Estimates, from a fitted model

Columns: ML-estimated band gap E_g [eV]; ML-estimated melting point [K]; ML-estimated formation energy [eV per atom]; ML-estimated thermal conductivity [W/(m K)]; ML-estimated θ_D [K]
SnI₃.₆₈S₀.₃₂ = 2.08 414 -0.37 0.419 101
SrSc₃AgS₆ = 1.99 1728 -1.93 1.73 320
Cr₀.₄₆As₁.₅₄Se₂.₈₃S₀.₁₇ = 1.02 750 -0.27 0.94 196
KZn₄As₃O₁₂ = 3.99 1289 -1.76 2.31 361
GeSO = 3.98 1080 -1.16 6.2 300
Li₂AsBr₃O₁₁ = 4.37 591 -0.54 1.46 291
Zn₀.₈Mn₀.₂Te = 2.26 1312 -0.57 3.94 206
Ba₂Sb₂O₇ = 3.83 1830 -2.40 2.98 439
SmMn₀.₀₅V₀.₉₅O₄ = 3.40 1989 -3.14 6.5 409
Ca₁.₉₆Sr₀.₀₄CuO₃ = 1.72 2079 -2.46 3.56 527
Tl₂NiC₄N₂.₄As₁.₆ = 2.31 765 0.36 2.37 174
Ce₃Ag₀.₇₇₇₆Tl₀.₀₃₂₄SnS₇ = 1.96 1650 -1.75 0.93 260
Ge9.5Sn0.5H8 = 1.67 523 0.12 3.64 273
Tb₁.₇Yb₀.₃Sn₂O₇ = 4.48 2153 -2.91 2.50 502
Ga₂Si₄Pb₃O₁₄ = 4.13 1389 -2.42 2.16 388
K₄(ZrS₅)₃ = 2.43 1077 -1.30 1.85 258
PbI₄ (lead tetraiodide) = 1.64 518 -0.32 0.454 96.7
K₂Ga₂.₈In₀.₂CuSe₆ = 1.76 1078 -0.94 0.88 205
Mg(YTe2)2 (Fd-3m) = 1.79 1608 -1.46 1.84 189
Cr₂As₄Pb₃O₁₆ = 2.61 1310 -1.62 1.66 312
Cs₁₃As₄N₁₀F₃ = 2.49 747 -0.75 0.70 143
EuK₂GeSe₄ = 2.10 1162 -1.35 1.01 178
LiPS2 = 2.25 754 -0.77 2.86 301
Zn₀.₆Be₀.₄Se = 3.61 1598 -0.91 5.9 318
Sn₀.₀₉Pb₀.₉₁Se = 0.12 1280 -0.49 1.32 172
BaGe₄S₉ = 3.12 1121 -0.78 1.02 251
AgIn₂Na₃O₅ = 2.83 1375 -1.61 2.90 367
Al0.8B0.2N = 5.91 2114 -1.50 12.6 955
AgTe₈Ga₅ = 1.05 1077 -0.42 1.54 196
La₃AsSe₅Cl₂ = 2.15 1302 -1.85 0.78 224
KMn2I3O13 = 1.99 847 -0.93 1.47 276
LaS₀.₉Se₀.₁F = 2.75 1857 -3.39 2.21 344